Every entry in this file is a machine-learned estimate of what the listed functional would return, not a calculated or measured result. Some random noise has been added.

For a film of TiN(001) on LaPO4(010) with F at 4.6 atoms per nm² at the interface (remark: this method failed a lab check: a work of adhesion's change between two substrates), estimated r2SCAN+rVV10 gives the work of adhesion (energy per area to part the interface into relaxed surfaces, leaving the impurity where the energy is lower) as about 0.8 J/m2.
Here the relaxed work of separation (cost per unit area of detaching the film, with the impurity on the more favourable face) for the K(110)/LaB6(111) boundary decorated with an amount of B equivalent to 5.00 ML (remark: not checked against measurements) is given by estimated r²SCAN as 1.5 J/m2.
In this work, the work of separation (relaxed, with the impurity staying on whichever surface gives the lower energy) for NiAl(110) in contact with CoSi2(111) across an interface containing 10.2 atoms/nm² of Cl (remark: this method has passed no lab check, and failed one on pairs that react) at the estimated r2SCAN+rVV10 level is 0.8 J/m2.
The short answer is that the estimated r2SCAN+rVV10 relaxed interfacial work of separation for Rh(001) deposited over 2.3e14 Si atoms per square centimetre on SnO2(110) (remark: this method failed a lab check: a work of adhesion's change between two substrates) is about 1.7 J/m2.
The estimated r2SCAN+rVV10 data give the impurity-modified work of separation for a layer of Tl(0001) on a substrate of TaSi2(10-11) with an amount of N equivalent to 0.36 ML sandwiched between them (remark: this method has passed no lab check, and failed one on pairs that react) as 1.2 J/m2.
The estimated r2SCAN+rVV10 prediction for the work of adhesion (energy per area to part the interface into relaxed surfaces, leaving the impurity where the energy is lower) of an overlayer of Pd(111) on S-terminated Ti2SC(0001) with 3.2e14 atoms/cm² of Mn at the buried interface (remark: this method has passed no lab check, and failed one on pairs that react) is about 2.7 J/m2.
The entry for Al(111) in contact with MoSi2(001) across an interface containing Cl at an areal density of 4.9 nm^-2 (remark: not checked against measurements) records the estimated r²SCAN interfacial work of separation (both surfaces relaxed, impurity retained by the one that binds it more strongly) as 0.2 J/m2.
